Surrogate-model predictions

Calculations on P4/mbm Hf3Si2(110) on Im-3m Mo(110) with estimated r2SCAN+rVV10 yield a work of interfacial separation of 5 J m-2.

Calculations on strontium titanate (110) (Pm-3m) on a Th2N2Te (103) (I4/mmm) substrate with estimated r2SCAN+rVV10 yield a work of interfacial separation of 1.4 J m-2.

Calculations on nickel antimonide (10-11) (P6_3/mmc) on an yttrium disilicide (10-10) (P6/mmm) substrate with estimated r2SCAN+rVV10 yield a work of interfacial separation of 2.6 J m-2.

Calculations on F-43m ZnSe(100) on P21/c NdS2(010) with estimated r2SCAN+rVV10 yield a work of interfacial separation of 1 J m-2.

With estimated r2SCAN+rVV10, we obtain for Pm-3m LaCd(111) on P4/mmm NbIr(100) a work of interfacial separation of 3.5 J m-2.

With estimated r2SCAN+rVV10, we obtain for the palladium silicide (10−11)–calcium (001) interface (remark: this method has passed no lab check, and failed one on pairs that react) a work of separation (WoS) of 2.6 J m-2.

Calculations on P213 OsSi(100) on R-3m TlBiTe2(10-14) with estimated r2SCAN+rVV10 yield a work of interfacial separation of 2 J m-2.

With estimated r2SCAN+rVV10, we obtain for Pd7Se2 (001) (P2_1/c) on a Pd3S (001) (Cmcm) substrate a work of interfacial separation of 2.3 J m-2.